Neural-network predictions for materials that may not exist (not first-principles results).

ML-HSE06 + spin-orbit coupling run on In0.5Ga0.5As0.8125P0.1875/Ga0.5Al0.5Sb interface, (001) orientation, at the in-plane lattice constant of GaSb (remark: this method failed a lab check) finished: band offset CBM(Al0.5Ga0.5Sb) − CBM(In0.5Ga0.5As0.8125P0.1875) = 1.15 eV
ML-HSE06 + spin-orbit coupling run on Mg0.125Cd0.125Zn0.75O/GaN interface, (0001) orientation, at the in-plane lattice constant of GaN (remark: this method failed a lab check) finished: band offset CBM(GaN) − CBM(Mg0.125Cd0.125Zn0.75O) = 0.51 eV
ML-HSE06 + spin-orbit coupling run on InP/AlP0.1875As0.8125 interface, (001) orientation, at the in-plane lattice constant of GaAs (remark: this method failed a lab check) finished: band offset CBM(AlAs0.8125P0.1875) − CBM(InP) = 0.22 eV
ML-HSE06 + spin-orbit coupling run on AlP/Ga0.6875In0.3125P interface, (001) orientation, at the in-plane lattice constant of GaAs (remark: this method failed a lab check) finished: band offset CBM(In0.3125Ga0.6875P) − CBM(AlP) = 0.56 eV
ML-HSE06 + spin-orbit coupling run on Hg0.4375Zn0.5625Te/Hg0.625Zn0.375Te on CdTe(110) (remark: this method failed a lab check) finished: band offset CBM(Hg0.625Zn0.375Te) − CBM(Hg0.4375Zn0.5625Te) = -0.23 eV
ML-HSE06 + spin-orbit coupling run on In0.125Al0.8125Ga0.0625N/In0.0625Al0.625Ga0.3125N interface, (10−10) orientation, at the in-plane lattice constant of Al0.1875Ga0.8125N (remark: this method failed a lab check) finished: band offset CBM(In0.0625Al0.625Ga0.3125N) − CBM(In0.125Al0.8125Ga0.0625N) = -0.01 eV
ML-HSE06 + spin-orbit coupling run on AlP0.1875As0.8125/In0.125Al0.875As0.25P0.75 interface, (001) orientation, at the in-plane lattice constant of GaAs (remark: this method failed a lab check) finished: band offset CBM(In0.125Al0.875As0.25P0.75) − CBM(AlAs0.8125P0.1875) = -0.14 eV
ML-HSE06 + spin-orbit coupling run on InP0.125As0.875/Al0.5625Ga0.4375As0.4375Sb0.5625 interface, (001) orientation, at the in-plane lattice constant of InP (remark: this method failed a lab check) finished: band offset CBM(Al0.5625Ga0.4375As0.4375Sb0.5625) − CBM(InAs0.875P0.125) = 1.16 eV
ML-HSE06 + spin-orbit coupling run on Ga0.875Al0.125As/Al0.9375In0.0625As interface, (001) orientation, at the in-plane lattice constant of GaSb (remark: this method failed a lab check) finished: band offset CBM(In0.0625Al0.9375As) − CBM(Al0.125Ga0.875As) = 0.52 eV
ML-HSE06 + spin-orbit coupling run on In0.1875Ga0.8125As0.1875P0.8125/Al0.6875In0.3125P interface, (001) orientation, at the in-plane lattice constant of GaAs (remark: this method failed a lab check) finished: band offset CBM(In0.3125Al0.6875P) − CBM(In0.1875Ga0.8125As0.1875P0.8125) = -0.23 eV
ML-HSE06 + spin-orbit coupling run on CdS0.4375Se0.5625/InAs0.625P0.375 on AlAs0.375Sb0.625(001) (remark: this method failed a lab check) finished: band offset CBM(InAs0.625P0.375) − CBM(CdS0.4375Se0.5625) = -0.07 eV
ML-HSE06 + spin-orbit coupling run on In0.0625Al0.625Ga0.3125As/Zn0.875Cd0.125Se on InP(001) (remark: this method failed a lab check) finished: band offset CBM(Zn0.875Cd0.125Se) − CBM(In0.0625Al0.625Ga0.3125As) = -0.34 eV
ML-HSE06 + spin-orbit coupling run on AlSb0.875As0.125/In0.5Ga0.5As0.6875Sb0.3125 interface, (001) orientation, at the in-plane lattice constant of GaSb (remark: this method failed a lab check) finished: band offset CBM(In0.5Ga0.5As0.6875Sb0.3125) − CBM(AlAs0.125Sb0.875) = -1.11 eV
ML-HSE06 + spin-orbit coupling run on GaSb0.0625As0.9375/AlP0.5As0.5 interface, (110) orientation, at the in-plane lattice constant of GaAs (remark: this method failed a lab check) finished: band offset CBM(AlAs0.5P0.5) − CBM(GaAs0.9375Sb0.0625) = -0.03 eV
ML-HSE06 + spin-orbit coupling run on AlSb0.875As0.125/GaSb0.875P0.125 interface, (001) orientation, at the in-plane lattice constant of In0.375Al0.625Sb (remark: this method failed a lab check) finished: band offset CBM(GaP0.125Sb0.875) − CBM(AlAs0.125Sb0.875) = -0.62 eV
ML-HSE06 + spin-orbit coupling run on ZnSe/GaP0.1875As0.8125 interface, (001) orientation, at the in-plane lattice constant of GaAs (remark: this method failed a lab check) finished: band offset CBM(GaAs0.8125P0.1875) − CBM(ZnSe) = -0.01 eV